Formula; Symmetry; System; Theory; γ_surf [J/m2]
ZrP2S6; Fdd2; (110) surface; ML-r2SCAN+rVV10; 0.28
(01-12)-oriented Sc6CrO12 surface; #148; -; ML-r2SCAN+U; 0.98
(010)-oriented Ti2CuB3 surface; #63; -; ML-r2SCAN+D4; 2.43
(103)-oriented Ca5YMg4 surface; #123; -; ML-r2SCAN; 0.67
(210)-oriented Fe2Pt surface; #227; -; ML-r2SCAN; 2.23
(100)-oriented K2Pb2Te3 surface; #199; -; ML-r2SCAN; 0.20
(301)-oriented Sr5CaMn2O8 surface; #121; -; ML-r2SCAN; 0.83
(0001)-oriented NaHgSb surface; #187; -; ML-RPBE; 0.15